Surrogate-model predictions

We ran ML-predicted r2SCAN+rVV10 on hexagonal Ru(0001) on top of cubic RuSi(110) (remark: this method failed a lab check: work of separation) and found that its work of separation W$_{sep}$ is 4.5 J m-2.
When Pnma Sr2Si(100) on Pnma NdBO3(101) is calculated with ML-predicted r2SCAN+rVV10, the work of separation W$_{sep}$ is 1.2 J m-2.
When hexagonal TaS$_{2}$(0001) on top of TiO$_{2}$(101) [I4$_{1}$/amd] is calculated with ML-predicted r2SCAN+rVV10 (remark: this method failed a lab check: work of separation), the work of separation W$_{sep}$ is 0.3 J m-2.
We ran ML-predicted r2SCAN+rVV10 on cubic ZrN(100) on top of tetragonal Mn$_{2}$Au(103) and found that its work of separation W$_{sep}$ is 2 J m-2.
We ran ML-predicted r2SCAN+rVV10 on P-4m2 AlGaAs2(001) [zincblende (100)] on Pnma SrHfO3(010) and found that its work of separation W$_{sep}$ is 1.4 J m-2.
When I4/mmm Hf3Te2(001) on I4/mcm Hf2Ge(101) is calculated with ML-predicted r2SCAN+rVV10, the work of separation W$_{sep}$ is 1 J m-2.
We ran ML-predicted r2SCAN+rVV10 on body-centered cubic W(110) on top of fluorite-type PtIn$_{2}$(111) and found that its work of separation W$_{sep}$ is 2.7 J m-2.
When face-centered cubic Pd(111) on top of cubic ZrMo$_{2}$(100) is calculated with ML-predicted r2SCAN+rVV10, the work of separation W$_{sep}$ is 5 J m-2.
We ran ML-predicted r2SCAN+rVV10 on CrB-type NiB(111) on top of β-Li$_{3}$Sb(111) (remark: this method failed a lab check: work of separation) and found that its work of separation W$_{sep}$ is 1.2 J m-2.
When monoclinic BaBiO$_{3}$(010) on top of B3 AlSb(110) is calculated with ML-predicted r2SCAN+rVV10, the work of separation W$_{sep}$ is 1.9 J m-2.
When tetragonal Sr$_{2}$TiO$_{4}$(001) on top of rhombohedral CaPtF$_{6}$(01$\bar{1}$2) is calculated with ML-predicted r2SCAN+rVV10, the work of separation W$_{sep}$ is 0.7 J m-2.
When tetragonal TaAs(001) on top of TiSi$_{2}$(010) [Cmcm] is calculated with ML-predicted r2SCAN+rVV10, the work of separation W$_{sep}$ is 4.2 J m-2.
When Pnma Cr3C2(001) on P-6m2 MoP(0001) is calculated with ML-predicted r2SCAN+rVV10, the work of separation W$_{sep}$ is 5.5 J m-2.
We ran ML-predicted r2SCAN+rVV10 on hexagonal Zr(10$\bar{1}$0) on top of monoclinic Ta$_{2}$Se$_{3}$(10$\bar{1}$) and found that its work of separation W$_{sep}$ is 2.1 J m-2.
When orthorhombic IrSi(010) on top of hexagonal NbN(10$\bar{1}$1) is calculated with ML-predicted r2SCAN+rVV10, the work of separation W$_{sep}$ is 3.8 J m-2.
When hexagonal CrSb(0001) on top of hexagonal YCu$_{5}$(0001) is calculated with ML-predicted r2SCAN+rVV10, the work of separation W$_{sep}$ is 2.2 J m-2.